{"compound": "C8H32N4O16Mg4", "space_group": "P-1, No. 2", "method": "ML-r2SCAN+rVV10 shifted to the HSE06 gap", "birefringence at 589 nm": 0.050}
{"compound": "B16PoSe15", "space_group": "Cm, No. 8", "method": "ML-r²SCAN", "estimated smallest direct gap [eV]": 1.96}